Output of a DFT surrogate for real and hypothetical materials.

With ML-r2SCAN+rVV10, we obtain for cubic Ir₃Ge₇ (110)/fcc Cu (111), fit 2 (remark: this method failed a lab check) a work of separation of 2.6 J m-2.
Calculations on SnBiNaTe₃ in #156 with ML-r2SCAN+rVV10 yield a modulus of rigidity of 20 GPa.
Calculations on S on O's site in CdNb2O6 in Pbcn with ML-r2SCAN with HSE06 band edges (remark: further charges may be stable) yield a (+1/0) thermodynamic transition level above the valence band edge of 1.8 eV.
Calculations on InAs/Hg0.0625Zn0.9375Se0.125Te0.875 on GaSb(001) with ML-HSE06 + SOC (remark: this method failed a lab check) yield a barrier height for electrons going from InAs to Hg₀.₀₆₂₅Zn₀.₉₃₇₅Se₀.₁₂₅Te₀.₈₇₅ of 1.3 eV.
With ML-r2SCAN, we obtain for SmPO₄ in #2 a hole effective mass of 5 m₀.
With ML-r2SCAN, we obtain for Na₉Sr₃B₁₁O₂₄ in #146 a static εr of 7.
With ML-r2SCAN, we obtain for Co₉Th₅Si₁₁ in #82 an E_form of -0.7 eV/atom.
With ML-r2SCAN, we obtain for a-As₀.₃₆Te₀.₃₄Sb₀.₃ (remark: a learned potential made the glass) a dielectric constant κ (static) of 38.